Estimates for ideal, clean interfaces

Pm-3m YZn(111) on Fm-3m Au(111) / ML-predicted r2SCAN+rVV10 / work of interfacial separation: 3.35 J/m²
P63/mmc Ti2GaN(0001) on P63/mmc MoS2(0001) / ML-predicted r2SCAN+rVV10 (remark: this method failed a lab check: work of separation) / work of interfacial separation: 2.15 J/m²
P63/mcm Hf5Ge3(10-11) on P4/mmm NbIr(100) / ML-predicted r2SCAN+rVV10 / work of interfacial separation: 4.89 J/m²
cubic TmMg(110)/Mn5Si3-type pentatitanium trisilicide (101̄1) interface / ML-predicted r2SCAN+rVV10 / work of interfacial separation: 2.62 J/m²
cubic MgAg(100)/trigonal hafnium ditelluride (0001) interface / ML-predicted r2SCAN+rVV10 / work of interfacial separation: 0.84 J/m²
hexagonal titanium(0001)/orthorhombic calcium stannate (001) interface / ML-predicted r2SCAN+rVV10 (remark: this method failed a lab check: work of separation) / work of interfacial separation: 5.07 J/m²
tetragonal Zr₃GeO₈(001)/rhombohedral indium fluoride (101̄4) interface / ML-predicted r2SCAN+rVV10 / work of interfacial separation: 1.77 J/m²
413 MAX phase AlTi₄N₃(0001)/rhombohedral RbErS₂(0001) interface / ML-predicted r2SCAN+rVV10 (remark: this method failed a lab check: work of separation) / work of interfacial separation: 0.4 J/m²
face-centered cubic platinum(111)/cubic cesium hexachlorostannate (100) interface / ML-predicted r2SCAN+rVV10 (remark: this method failed a lab check: work of separation) / work of interfacial separation: 0.34 J/m²
hexagonal cadmium(0001)/tetragonal InPS₄(100) interface / ML-predicted r2SCAN+rVV10 (remark: this method failed a lab check: work of separation) / work of interfacial separation: 0.46 J/m²
hexagonal molybdenum monocarbide (101̄0)/tetragonal mercuric iodide (001) interface / ML-predicted r2SCAN+rVV10 (remark: this method failed a lab check: work of separation) / work of interfacial separation: 0.43 J/m²
rhombohedral RbErO₂(101̄4)/rhombohedral RbLaSe₂(0001) interface / ML-predicted r2SCAN+rVV10 / work of interfacial separation: 0.34 J/m²